Estimates from a network trained on simulations for materials that may not exist:

Nd2Bi9Pd12Pb7 (Pmma) by ML-r²SCAN+rVV10 => E-modulus 60 GPa
monoclinic Ga4PdS8 (C2/m) by ML-r2SCAN => C44 27 GPa
In-doped HfO2 glass (13 cation % In) by ML-r²SCAN+rVV10 (remark: a learned potential made the glass) => mean cation coordination number 6.3
Na3GdBr6 (P21/c) by ML-r²SCAN+rVV10 => volume per atom 29 Å3/atom
tetragonal Al2Si (P4/nmm) by ML-r2SCAN => interband imaginary permittivity ε″ at 2 eV 35
tetragonal BiLaO2Te (I4mm) by ML-r²SCAN shifted to the HSE06 gap+SOC => static electronic birefringence 0.4
tetragonal Nb4O5(101) on a cubic GaAs(110) substrate, fit 2 by ML-r²SCAN+rVV10 => smallest cross-interface atomic separation 2.1 Å
triclinic H20N18O2Se4 (P-1) by ML-r²SCAN+rVV10 => predicted direct band gap 3.4 eV
orthorhombic O7PbRu2Tl (Imma) by ML-r2SCAN => volume magnetization μ_0M 0.00 T
orthorhombic ClF2K (Cmcm) by ML-r²SCAN shifted to the HSE06 gap => reciprocal dispersive power 42
trigonal BeO2Zn (P3m1), 300 K by ML-r2SCAN => phonon frequency below which 50% of the heat is carried 101 cm-1
tetragonal Ca2GePt4Si3 (P-4m2) by ML-r2SCAN => ρ_0λ along the best axis 10 ×10⁻¹⁶ Ω m²